Estimates for ideal, clean interfaces

Formula & Method & Remark & Interfacial work of separation [J m-2] \\
\hline
film of Ba3P2O8 (0001) (R-3m) on MgBr2 (0001) (P-3m1) & ML-r2SCAN+rVV10 & - & 0.22 \\
film of TmNiSb (110) (F-43m) on ZnCl2 (010) (Pna21) & ML-r2SCAN+rVV10 & - & 1.35 \\
Fm-3m Al(111) on Pnma Ni2Ge(100) & ML-r2SCAN+rVV10 & - & 2.86 \\
film of HfZrO4 (001) (P-1) [baddeleyite (001)] on KPrO2 (10-14) (R-3m) & ML-r2SCAN+rVV10 & - & 1.44 \\
film of SiTe2 (0001) (P-3m1) on SiO2 (101) (P41212) & ML-r2SCAN+rVV10 & this method failed a lab check: work of separation & 0.91 \\
film of Nb3Au (100) (Pm-3n) on LiC (011) (Immm) & ML-r2SCAN+rVV10 & this method failed a lab check: work of separation & 1.88 \\
film of Au (100) (Fm-3m) on Pt3Te4 (0001) (R-3m) & ML-r2SCAN+rVV10 & - & 1.22 \\
film of Ag3Sn (100) (Pmmn) on PtS2 (0001) (P-3m1) & ML-r2SCAN+rVV10 & this method failed a lab check: work of separation & 0.77 \\
film of NiSb (0001) (P63/mmc) on Co2FeAl (100) (Fm-3m) & ML-r2SCAN+rVV10 & - & 3.33 \\
film of LaRu2 (100) (Fd-3m) on Mo (111) (Im-3m) & ML-r2SCAN+rVV10 & - & 4.43 \\
film of ThN (111) (Fm-3m) on Mo (100) (Im-3m) & ML-r2SCAN+rVV10 & - & 3.85 \\
film of TiSi2 (001) (Cmcm) on Nb2B3 (010) (Cmcm) & ML-r2SCAN+rVV10 & - & 3.79 \\
P-6m2 LiPd(10-10) on I-42d AgAlTe2(110) & ML-r2SCAN+rVV10 & this method failed a lab check: work of separation & 1.52 \\
film of NbB2 (0001) (P6/mmm) on AgGaSe2 (101) (I-42d) & ML-r2SCAN+rVV10 & this method failed a lab check: work of separation & 2.7 \\
P-6m2 TaN(10-11) on I4/mmm Pr2O2Te(101) & ML-r2SCAN+rVV10 & this method failed a lab check: work of separation & 2.06 \\
film of Li2O (111) (Fm-3m) on Cu2CdSnTe4 (103) (I-42m) & ML-r2SCAN+rVV10 & - & 0.27 \\
film of VH2 (110) (Fm-3m) on PbTiO3 (210) (P4mm) & ML-r2SCAN+rVV10 & this method failed a lab check: work of separation & 1.93 \\
P63/mmc Pt2B(0001) on P21/m ZrS3(001) & ML-r2SCAN+rVV10 & this method failed a lab check: work of separation & 1.18 \\
film of Al (100) (Fm-3m) on PtSb (10-10) (P63/mmc) & ML-r2SCAN+rVV10 & - & 1.53 \\
film of Hf3AlN (021) (Cmcm) on HfH2 (101) (I4/mmm) & ML-r2SCAN+rVV10 & - & 3.04 \\
film of Ir3Ge7 (110) (Im-3m) on C (110) (Fd-3m) & ML-r2SCAN+rVV10 & this method failed a lab check: work of separation & 3.17 \\
film of Cu (110) (Fm-3m) on Mo2C (010) (Pbcn) & ML-r2SCAN+rVV10 & - & 3.55 \\
Fm-3m Co(100) on I4/mmm Gd2BiO2(101) & ML-r2SCAN+rVV10 & - & 1.9 \\
film of Nb2Se (100) (C2/m) on Dy2O2Te (101) (I4/mmm) & ML-r2SCAN+rVV10 & this method failed a lab check: work of separation & 1.23 \\
film of GaN (110) (F-43m) on ZnSe (110) (F-43m) & ML-r2SCAN+rVV10 & - & 0.88 \\
film of CaZn2P2 (10-11) (P-3m1) on LaAsTe (001) (Pnma) & ML-r2SCAN+rVV10 & - & 0.86 \\
film of Hf3Al3C5 (0001) (P63/mmc) on Co2MnSn (111) (Fm-3m) & ML-r2SCAN+rVV10 & - & 3.97 \\
film of ZrPtGe (101) (Pnma) on SrCaGe (001) (Pnma) & ML-r2SCAN+rVV10 & this method failed a lab check: work of separation & 1.78 \\
film of NiGe (011) (Pnma) on Cu3Sn (001) (Pmmn) & ML-r2SCAN+rVV10 & - & 2.09 \\
film of MgPd (110) (Pm-3m) on BaZnOS (110) (Cmcm) & ML-r2SCAN+rVV10 & this method failed a lab check: work of separation & 1.51 \\
film of MgO2H2 (0001) (P-3m1) on MgB9N (0001) (R-3m) & ML-r2SCAN+rVV10 & - & 0.6 \\
film of TiC (100) (Fm-3m) on TiPtSn (110) (F-43m) & ML-r2SCAN+rVV10 & this method failed a lab check: work of separation & 2.31 \\